Mo2Se3S (P3m1), bromine substitutional on selenium (Br_Se) by ML-HSE06 (remark: further charges may be stable) => trap level E_t − E_v (+1/0) 1.02 eV
SrCu2GeS4 (P3_221), magnesium substitutional on copper (Mg_Cu) by ML-r2SCAN with HSE06 band edges (remark: further charges may be stable) => trap level E_t − E_v (+1/0) 2.11 eV
AgZn2AlS4 (I-42m), Ca on Ag's site by ML-r2SCAN with HSE06 band edges (remark: further charges may be stable) => trap level E_t − E_v (+1/0) 3.10 eV
Li2MgBr4 (Cmmm), scandium substitutional on magnesium (Sc_Mg) by ML-r2SCAN with HSE06 band edges (remark: further charges may be stable) => trap level E_t − E_v (+1/0) 4.08 eV